Properties predicted by machine learning for possibly hypothetical materials (not calculations).

With ML-r²SCAN+rVV10 with HSE06 band edges, we obtain for ZnAl2O4 (110) (Fd-3m) covered by CdSnP2 (110) (I-42d) a valence offset (film less substrate) of 2.7 eV.
With ML-r²SCAN+rVV10 with HSE06 band edges, we obtain for MgTiO3 (01-12) (R-3) covered by ZrSe3 (001) (P21/m), fit 2 a valence offset (film less substrate) of 1.5 eV.
Calculations on PbS (100) (Fm-3m) covered by CaZn2As2 (0001) (P-3m1) with ML-r²SCAN+rVV10 with HSE06 band edges yield a valence offset (film less substrate) of 0.5 eV.
Calculations on Fd-3m ZnGa2O4(110) on Fm-3m Na2S(110) with ML-r²SCAN+rVV10 with HSE06 band edges yield a valence offset (film less substrate) of -1.4 eV.
Calculations on P2/c Lu2WO6(001) on F-43m BAs(110) with ML-r²SCAN+rVV10 with HSE06 band edges yield a valence offset (film less substrate) of -4.0 eV.
Calculations on BAs (110) (F-43m) covered by BaF2 (110) (Fm-3m) with ML-r²SCAN+rVV10 with HSE06 band edges yield a valence offset (film less substrate) of -3.0 eV.
With ML-r²SCAN+rVV10 with HSE06 band edges, we obtain for KBr (100) (Fm-3m) covered by ScAlN2 (010) (Pmc21) [wurtzite (10-10)] a valence offset (film less substrate) of 2.7 eV.
With ML-r²SCAN+rVV10 with HSE06 band edges, we obtain for BeS (110) (F-43m) covered by MgAs4 (100) (P41212) a valence offset (film less substrate) of 2.1 eV.